YCsSeTe (P4/nmm, #129)
functional: ML-DFT-r2SCAN
formation energy: -1.82 eV per atom

AgCa2InS4 (Pmn21), (120) surface
functional: ML-DFT-r2SCAN
surface energy: 0.47 J/m²

Ga2BiP (I-42d, #122)
functional: ML-DFT-r2SCAN
remark: without LO-TO splitting
highest zone-center phonon frequency: 341 cm⁻¹

NiSi2(110) contact to 1L MoTe2
functional: ML-r2SCAN+rVV10
unrelaxed work of separation: 0.40 J/m²